Provenance: each value below was estimated by a machine-learned model emulating the named method, and none was calculated or measured. Some random noise has been added.

The entry for TiN (001) in contact with ζ-Fe2N-structured Mo2C (111) across an interface containing carbon impurities at 7.5e14 cm⁻² (remark: this method has passed no lab check, and failed one on pairs that react) records the ML-predicted r2SCAN+rVV10 impurity-modified work of separation as about 1.8 J/m^2.
Based on ML-predicted r²SCAN, the relaxed separation work (lower of the values for leaving the impurity on the film or on the substrate) for Sb (0001) on matlockite-structured LaOBr (001) with oxygen at a dose of 7.3e14 cm^-2 trapped beneath the film (remark: not checked against measurements) is estimated at about 0.2 J/m^2.
For the binding energy Eb (neutral defects, positive if bound) of the Cl-Mn pair (Cl_O–Mn_Mg) in Mg1 O1 (Fm-3m, cubic), ML-predicted HSE06 yields 1.7 eV.
Q: What is the ML-predicted r²SCAN film-substrate work of separation (including relaxation, with the impurity remaining on the surface where it is more stable) for TaN (10-10) (tungsten carbide type) coated with Bi (0001), with an amount of silicon equivalent to 1.50 ML at the boundary (remark: not checked against measurements)? A: about 0.3 J/m^2.
Modelling the P_Si substitutional defect at the Mo3Si/Si (111) interface (remark: an idealized interface) with ML-predicted r²SCAN, one finds that the segregation energy (best interface site versus semiconductor bulk, negative values favour pile-up) is about -0.8 eV.
The ML-predicted HSE06 binding energy E_b for neutral defects (positive means attraction) for a complex of Ru replacing Ge and an interstitial Sc atom in zincblende GeSi (chemically ordered alloy) is 1.8 eV.
Modelling the silver adatom paired with the Te vacancy at nearest-neighbour distance in monolayer MoTe2 with ML-predicted HSE06, one finds that the binding energy (drop in energy from two distant neutral defects to one neutral pair) is about 2.2 eV.
Our ML-predicted r²SCAN estimate of the interface segregation energy (referenced to the dopant inside the semiconductor, negative if the best interface site attracts it) for substitutional gallium at the Si (001) face beneath a layer of a-Zn0.7Zr0.3O1.3 (remark: an idealized interface; a learned potential made the glass) is 0.27 eV.
Evaluating the best-site segregation energy (interface minus semiconductor interior) for tellurium substituting for Ge at the buried interface of Lu3Si5-covered Ge (110) (remark: an idealized interface) with ML-predicted r²SCAN gives -2.7 eV.
The table lists the ML-predicted HSE06 binding energy (positive if they attract) (between neutral defects) for the phosphorus–bismuth complex (P_{Ge}–Bi_{O}) in quartz-type GeO2 as 1.7 eV.
